Estimated by a model fitted to DFT

| crystal | functional | remark | W_sep [J/m^2] |
|---|---|---|---|
| fcc Cu(111)/bcc Na(100) | ML-predicted r²SCAN+rVV10 | - | 1.21 |
| cubic Ge(110)/orthorhombic Pb2OClF(010) | ML-predicted r²SCAN+rVV10 | - | 0.59 |
| NiAl(110)/TaSi2(11−21) interface | ML-predicted r²SCAN+rVV10 | this method has passed no lab check, and failed one on pairs that react | 3.07 |
| I41/amd Mo2N(001) on C2/m CuAl(001) | ML-predicted r²SCAN+rVV10 | - | 2.78 |
| tetragonal Mo5Si3(100)/orthorhombic TiSi(210) | ML-predicted r²SCAN+rVV10 | - | 3.88 |
| fcc Cu(110)/cubic CuCl(110) | ML-predicted r²SCAN+rVV10 | this method failed a lab check: work of separation | 1.49 |
| CsCl-type TbZn(111)/TiSi2(010) [Cmcm] | ML-predicted r²SCAN+rVV10 | - | 3.02 |
| P63/mmc WSe2(0001) on Pnma SrIn2O4(100) | ML-predicted r²SCAN+rVV10 | - | 0.42 |